ML-r2SCAN gives v$_{\mathrm{Li}}^{0}$ in Li$_{3}$Pa$_{4}$AlCo$_{2}$S$_{14}$ (space group P3m1) (Li-rich limit) a defect formation energy of 2.14 eV.
ML-r2SCAN with HSE06 band edges gives FeCo2Al on GaN(10-10) (remark: this method failed a lab check) an electron barrier of 1.04 eV.
ML-HSE06 with spin–orbit coupling predicts that the Ga$_{0.0625}$Al$_{0.9375}$P/Ge$_{0.21875}$Si$_{0.78125}$ heterojunction on a (001) Ge substrate (remark: this method failed a lab check) has an electron barrier from the first layer into the second of -0.15 eV.
ML-r2SCAN+rVV10 gives the (210) surface of Rb$_{3}$AuSe$_{3}$ (space group P2$_{1}$3) (from the bulk band edges) an ionization potential of 4.18 eV.
ML-r2SCAN gives Bi$_{2}$TeSe$_{2}$ (space group R3m) a mean electron mass of 0.204 electron masses.
ML-r2SCAN+rVV10 with HSE06 band edges gives PrHg(110) (Pm$\bar{3}$m) on an IrSb$_{3}$(110) (Im$\bar{3}$) substrate (remark: this method failed a lab check; 4f levels left out) an electron barrier of 0.73 eV.
ML-r2SCAN predicts that a-Se-Te-Si-Ge (25 at.% Te, 15 at.% Si and 13 at.% Ge, balance Se) (remark: a learned potential made the glass) has a static dielectric constant of 9.9.
ML-HSE06 predicts that Pb$_{4}$H$_{3}$Cl$_{4}$O$_{4}$K (space group P$\bar{1}$) has a predicted band gap of 4.32 eV.
ML-r2SCAN gives ZnIn$_{4}$HgTe$_{4}$ (space group Cc) a mean electron mass of 0.162 electron masses.
ML-r2SCAN predicts that crystalline Ti$_{3}$HfC$_{4}$/a-ZrO$_{2}$, with 2 O/nm² at the interface (remark: a learned potential made the glass; this method failed a lab check) has an effective work function of 3.54 eV.
ML-r2SCAN predicts that Bi$_{24}$Ta$_{2}$O$_{41}$ (space group P222) has an electronic permittivity of 5.80.
ML-r2SCAN gives YNbGe (space group P4/nmm) a shear modulus of 53 GPa.
ML-r2SCAN+rVV10 predicts that BaGeAs$_{2}$ (space group I$\bar{4}$2d) (temperature: 300) has a mean lattice thermal conductivity with one isotope of each element at 300 K by the Boltzmann equation in r2SCAN of 0.84 W/(m K).
ML-r2SCAN gives Fe15Pt (space group Pm-3m) a plasma frequency of 5.56 eV.
ML-r2SCAN predicts that AlSc$_{2}$Re$_{2}$N$_{5}$ (space group I4/mmm) has an energy of formation of -1.08 eV per atom.
ML-r2SCAN with hybrid band edges predicts that an a-Lu$_{0.6}$Si$_{0.4}$O$_{1.7}$/single-layer WSe$_{2}$ stack (remark: a learned potential made the glass; this method failed a lab check) has an electron barrier of 2.09 eV.
ML-r2SCAN predicts that Cs$_{2}$AgScCl$_{6}$ (space group Fm$\bar{3}$m) has an electronic permittivity by r2SCAN of 3.27.
ML-r2SCAN gives Co-B-Ta metallic glass (36 at.% B and 16 at.% Ta, balance Co) (remark: a learned potential made the glass) a formation energy of -0.14 eV/atom.
ML-r2SCAN gives crystalline TiN/a-Al$_{2}$O$_{3}$, with 4.5 O/nm² at the interface (remark: a learned potential made the glass) a unrelaxed work of separation of 4.01 J/m².
ML-r2SCAN+rVV10 with HSE06 band edges gives the Ge(111) (Fd$\bar{3}$m)/LuTaO$_{4}$(010) (P2/c) heterojunction a valence offset (film less substrate) of 4.63 eV.
ML-r2SCAN predicts that Sr$_{3}$BiO$_{6}$ (space group R$\bar{3}$) has a predicted band gap of 0.00 eV.
ML-r2SCAN+rVV10 with HSE06 band edges predicts that the RbAlF$_{4}$(100) (P4/mbm)/NdBO$_{3}$(101) (Pnma) heterojunction (remark: 4f levels left out) has a valence offset (film less substrate) of -2.92 eV.
ML-r2SCAN+rVV10 predicts that the (20$\bar{1}$) surface of CaHf$_{2}$SnS$_{6}$ (space group C2/m) has an ionization potential of 5.43 eV.
ML-r2SCAN predicts that melt-quenched amorphous La-doped SiO<sub>2</sub> (21 cation % La) (remark: a learned potential made the glass) has a formation energy of -3.09 eV/atom.
ML-r2SCAN predicts that BaCl$_{2}$·H$_{2}$O (space group Pnma) has a mean electron mass of 0.43 electron masses.
ML-r2SCAN predicts that the (001) surface of K$_{2}$Sr$_{2}$(SO$_{4}$)$_{3}$ (space group P2$_{1}$2$_{1}$2$_{1}$) has an ionization potential of 6.13 eV.
ML-r2SCAN predicts that LaIr5 on Si(001) has an interface energy of -1.68 J/m².
ML-r2SCAN gives Ca$_{2}$NiPd$_{3}$H$_{4}$ (space group P$\bar{4}$m2) a plasma frequency of 3.70 eV.
ML-r2SCAN predicts that RbPb$_{2}$B$_{5}$O$_{10}$ (space group P2$_{1}$/m) (remark: without LO-TO splitting) has a top optical phonon of 1453 cm⁻¹.
ML-r2SCAN+rVV10 gives the Cu(100)/single-layer MoSe$_{2}$ junction a unrelaxed work of separation of 0.99 J/m².
ML-r2SCAN+rVV10 predicts that amorphous zirconium niobium oxide (Zr$_{0.63}$Nb$_{0.37}$O$_{2.185}$) (remark: a learned potential made the glass) has a density of 5.18 g/cm³.
ML-r2SCAN+rVV10 with HSE06 band edges predicts that Au(110) (Fm$\bar{3}$m) on a Cu$_{3}$NbSe$_{4}$(110) (P$\bar{4}$3m) substrate (remark: this method failed a lab check) has an electron barrier of 1.07 eV.